crystal & symmetry & system & functional & remark & result \\
\hline
Cs8BeCuP2Rh2O17 & C2, monoclinic & - & ML-r²SCAN & - & mh* 22.3 m0 \\
BaSr5Ga2PdPt4 & Cmcm & (131) surface & ML-r²SCAN & - & work function 2.58 eV \\
Al2GeO5 & C2/c & at 300 K & ML-r²SCAN & - & lattice contribution to thermal conductivity in the isotopically pure limit 19.5 W/(m·K) \\
Rb2HfF6 & P-3m1, trigonal & - & ML-HSE06 & - & ε∞ 2.09 \\
Ru in Ni at 450 K & - & - & ML-r²SCAN & - & Gibbs free energy of grain boundary segregation -0.23 eV \\
Y3Ga deposited on Al2O3 & - & - & ML-r²SCAN & a learned potential made the glass & rigid work of separation 3.64 J/m² \\
Zn2Si2AsSb3 & C2, monoclinic & Sb vacancy & ML-HSE06 & further charges may be stable & (0/1-) CTL above the VBM 0.22 eV \\
RhThO2 & R-3m, rhombohedral & neutral O vacancy, O-rich & ML-r²SCAN & - & formation enthalpy 5.37 eV \\
amorphous Co64Ta25B11 oxide & - & - & ML-r²SCAN+rVV10 & a learned potential made the glass & tensile modulus 92 GPa \\
InGaAs2 (110) with a WNi4 overlayer & - & - & ML-r²SCAN & - & interface energy 0.84 J/m² \\
Pt5Ga & Pmmn, orthorhombic & - & ML-r²SCAN & - & modulus of rigidity (G) 54 GPa \\
amorphous Hf-Si-Y-O-N (cation ratio Hf:Si:Y = 45:38:17, N/(N+O) = 0.69) & - & - & ML-r²SCAN+rVV10 & a learned potential made the glass & gravimetric density 6.82 g/cc \\
amorphous boron aluminum indium yttrium oxide (Al/(B+Al+In+Y) = 0.15, In/(B+Al+In+Y) = 0.1, Y/(B+Al+In+Y) = 0.08) & - & - & ML-r²SCAN with HSE06's shift & a learned potential made the glass; this method failed a lab check & estimated Tauc optical gap 5.66 eV \\
amorphous HfAlTiOx (Hf:Al:Ti = 50:44:6) & - & - & ML-r²SCAN+rVV10 & a learned potential made the glass & E_form -3.50 eV/atom \\
Cu2ZnGeS4 (110)/La2Hf2O7 (110) heterojunction & - & - & ML-r²SCAN+rVV10 with HSE06 band edges & - & valence band offset ΔEv (positive if lower in the substrate) 1.79 eV \\
KTaS3/K0.5Na0.5NbO3 heterojunction, (001) orientation, at the in-plane lattice constant of SrTiO3 & - & - & an ML model of a dielectric-dependent hybrid + SOC & this method failed a lab check & valence band offset ΔEv (positive if lower in the second layer) -0.05 eV \\
Fm-3m CaTe(100) on P42/nmc ZrO2(100) & - & - & ML-r²SCAN+rVV10 with HSE06 band edges & - & valence band offset ΔEv (positive if lower in the substrate) 3.53 eV \\
Ti4B3 & R-3m & (01-15) surface & ML-r²SCAN+D4 & - & work function 4.08 eV \\
MgCr2O4 & Ima2, orthorhombic & neutral Cr vacancy, Cr-rich & ML-r²SCAN+U & - & formation enthalpy 6.34 eV \\
LaGaNiO4 & I4mm & - & ML-r²SCAN+U & - & estimated energy band gap 2.29 eV \\
SrSi2GeIr & Cmcm, orthorhombic & - & ML-r²SCAN & - & Drude plasma energy ħΩ_p 4.02 eV \\
CaZnSiS4 & P31, trigonal & - & ML-r²SCAN+rVV10 & without LO-TO splitting & highest Γ-point phonon frequency 568 1/cm \\
Ar (111)/Bi2Te2S (0001) heterojunction & - & - & ML-r²SCAN+rVV10 with HSE06 band edges & - & valence band offset ΔEv (positive if lower in the substrate) -5.63 eV \\
Fe (110)/YAlO3 (100) & - & - & ML-r²SCAN+rVV10 with HSE06 band edges & - & barrier height ΦBn 3.04 eV \\
Zn2BeS3 & Cc & (010) surface & ML-r²SCAN+rVV10 & - & E_vac − E_VBM 6.48 eV \\
technetium in molybdenum at 800 K & - & - & ML-r²SCAN & - & Gibbs free energy of grain boundary segregation -0.34 eV \\
UPt6Cu & P4/mmm, tetragonal & - & ML-r²SCAN & - & modulus of rigidity (G) 63 GPa \\
Sr4AsTe2Cl & I4/mmm, tetragonal & neutral Cl vacancy, Cl-rich & ML-r²SCAN+rVV10 & - & formation enthalpy 4.97 eV \\
Ta2Pd3Pt3 & P63/mmc & - & ML-PBEsol & - & electrical resistivity at 300 K 37.5 μΩ·cm \\
In3Pt10Pb3 & Amm2, orthorhombic & neutral Pt vacancy, Pt-rich & ML-r²SCAN & - & formation enthalpy 0.06 eV \\
MoMnP2 & P21/m & (011) surface & ML-r²SCAN & - & surface formation energy 1.42 J/m² \\
ZnGeS3 & R3c, rhombohedral & native S interstitial & ML-r²SCAN with HSE06 band edges & further charges may be stable & (1+/0) CTL above the VBM 0.74 eV \\